# Surrogate-model predictions for materials that may not exist (not calculations)

Q: What does ML-r2SCAN+rVV10 give for HoMo in Cmcm?
A: The bulk modulus is 92 GPa.

Q: What does ML-G0W0 with spin-orbit coupling give for Na5WSbSe2S6 in P2?
A: The predicted energy band gap is 3.0 eV.

Task: estimate the ML-r2SCANh result for Sr2NiWO6 in I4/m.
Answer: high-frequency relative permittivity 4.3

Task: estimate the ML-r²SCAN result for an isolated Si impurity in platinum in Fm3̄m.
Answer: E_sol relative to the pure solute element -1.4 eV

Q: What does ML-r²SCAN give for the (110) surface of LiNiBi in F4̄3m?
A: The work function is 4.0 eV.

Task: estimate the ML-r²SCAN result for ZnAl₂SiAs₄ in I4̄2m (remark: without LO-TO splitting).
Answer: highest optical phonon frequency at Γ 414 cm-1

Q: What does ML-r2SCAN+rVV10 with HSE06 band edges give for the Al (111)–1L-SnSe₂ interface (remark: this method failed a lab check)?
A: The electron barrier height is 0.4 eV.

Task: estimate the ML-RPBE result for the (010) surface of Sr₂MnZrO₆ in P2₁/c.
Answer: ΔE_OH* (RPBE) 0.2 eV

Q: What does ML-r2SCAN+rVV10 give for amorphous Al₀.₆₄B₀.₂Si₀.₁₆O₁.₅₈ (remark: a learned potential made the glass)?
A: The material density is 2.8 g/cm^3.

Q: What does ML-r2SCAN with HSE06 band edges give for the Mo₂B/SiGe (110) contact (remark: this method failed a lab check)?
A: The electron barrier height is 0.6 eV.

Q: What does ML-r²SCAN give for the a-SiO₂/a-HfO₂ interface with Ga–Ra oxide interlayer (cation ratio 50:50) (remark: a learned potential made the glass; this method failed a lab check; the HfO2 is largely crystalline)?
A: The threshold voltage shift is -0.66 V.

Task: estimate the ML-r²SCAN result for the (110) surface of magnesium in I4̄3m.
Answer: C adsorption energy (r2SCAN) 3.1 eV